{"formula": "amorphous aluminum strontium silicon oxynitride (Al₀.₇₂Sr₀.₁₇Si₀.₁₁O₀.₆₉N₀.₅₂)", "xc": "ML-r2SCAN with HSE06's shift", "remark": "a learned potential made the glass; this method failed a lab check", "predicted Tauc band gap [eV]": 4.3}